Machine-learning estimates, not calculations

Task: estimate the ML-predicted r2SCAN+rVV10 result for a NiGe (001)/ScB12 (100) stack.
Answer: interface separation energy 2.48 J m-2

Task: estimate the ML-predicted r2SCAN+rVV10 result for an OsP2 (001)/Sr3As4 (010) stack.
Answer: interface separation energy 1.62 J m-2

Q: What does ML-predicted r2SCAN+rVV10 give for Pnma LaYO3(100) on I4mm Pb2ZrTiO6(100) [perovskite (110)]?
A: The interface separation energy is 2.53 J m-2.

Task: estimate the ML-predicted r2SCAN+rVV10 result for a Mo (110)/ZrTe2 (0001) stack.
Answer: interface separation energy 1.64 J m-2